Provenance: each value below was estimated by a machine-learned model emulating the named method, and none was calculated or measured. Some random noise has been added.

Checked the surrogate r²SCAN interfacial dopant segregation energy for the N_i defect at the interface of Si(110) with an overlayer of GdSi₂ (remark: an idealized interface) and got about -2.9 eV.
With the surrogate r²SCAN functional, the work of separation for a layer of Cu(111) on a substrate of NiGe(210) with 0.63 ML of titanium sandwiched between them (remark: not checked against measurements) works out to about 2.7 J/m^2.
According to surrogate r²SCAN, the relaxed separation work for the TiAl(101)/YF₃(010) junction incorporating 12.7 hydrogen atoms per square nanometre (remark: not checked against measurements) equals about 0.0 J/m^2.
Surrogate r2SCAN+rVV10 predicts the relaxed film-substrate work of separation for the In(101)/TiSi-terminated Ti₅Si₃(0001) boundary decorated with nitrogen at a dose of 3.5e14 cm^-2 (remark: this method has passed no lab check, and failed one on pairs that react) to be 1.3 J/m^2.
Our surrogate r²SCAN estimate of the relaxed adhesion energy (work per area to split the interface, minimized over which surface keeps the impurity) for the Cu(111)/YTaO₄(010) interface after the addition of 7.5 atoms/nm² of sulfur (remark: not checked against measurements) is 0.0 J/m^2.
Next is a layer of Pt(001) on a substrate of LiNbO₃(11-20) with nitrogen at a coverage of 0.18 ML sandwiched between them (remark: not checked against measurements), where surrogate r²SCAN puts the relaxed work of separation (cost per unit area of detaching the film, with the impurity on the more favourable face) at about 0.4 J/m^2.
For the relaxed work of adhesion for Pt(001) on RuO₂(100) with 13.2 atoms/nm² of chlorine where the two meet (remark: not checked against measurements), the surrogate r²SCAN value is about 1.0 J/m^2.
